Machine-learning estimates, not calculations

## Pm-3n Nb3Ge(100) on I-42d CuBS2(101)
ML-predicted r²SCAN+rVV10 results
remark: this method failed a lab check: work of separation
W_sep: 2.65 J/m^2

## P3121 IrGe4(0001) on Pm-3m VTc(110)
ML-predicted r²SCAN+rVV10 results
W_sep: 3.78 J/m^2

## orthorhombic GeF₂(101)/paraelectric BaAl₂O₄(10-10) stack
ML-predicted r²SCAN+rVV10 results
W_sep: 1.21 J/m^2

## hexagonal LaCu₂(0001)/cubic SrTl(111) stack
ML-predicted r²SCAN+rVV10 results
W_sep: 1.78 J/m^2

## fcc Th(110)/bcc Nb(110) stack
ML-predicted r²SCAN+rVV10 results
W_sep: 2.85 J/m^2

## rhombohedral KPrO₂(10-14)/monoclinic Cu₂GeSe₃(010) stack
ML-predicted r²SCAN+rVV10 results
W_sep: 0.85 J/m^2

## tetragonal Fe₂B(101)/trigonal MgI₂(0001) stack
ML-predicted r²SCAN+rVV10 results
remark: this method failed a lab check: work of separation
W_sep: 0.08 J/m^2

## tetragonal Ni₃P(100)/kesterite Cu₂ZnGeTe₄(001) stack
ML-predicted r²SCAN+rVV10 results
remark: this method failed a lab check: work of separation
W_sep: 2.21 J/m^2

## fcc Pb(110)/sillenite Bi₁₂SiO₂₀(100) stack
ML-predicted r²SCAN+rVV10 results
remark: this method failed a lab check: work of separation
W_sep: 0.76 J/m^2

## Nb(110) on ZnTiO3(0001) (ilmenite structure)
ML-predicted r²SCAN+rVV10 results
remark: this method failed a lab check: a work of adhesion's change between two substrates
W_sep: 1.67 J/m^2

## cubic MgS(100)/cubic KBr(100) stack
ML-predicted r²SCAN+rVV10 results
W_sep: 0.24 J/m^2

## orthorhombic PdGe(101)/bcc W(100) stack
ML-predicted r²SCAN+rVV10 results
W_sep: 4.28 J/m^2